Estimates from a network trained on simulations for possibly hypothetical materials.

When Al diffusion via vacancies in monoclinic Al1 S1 [Cm] (path: the easiest) is calculated with ML-r2SCAN on a learned potential's paths, the migration barrier is 1.02 eV.

When the (131) facet of monoclinic K3Ca2TaO6 (potassium calcium tantalum oxide) [C2/m] is calculated with ML-r²SCAN, the adsorption energy of F by r2SCAN is -0.01 eV.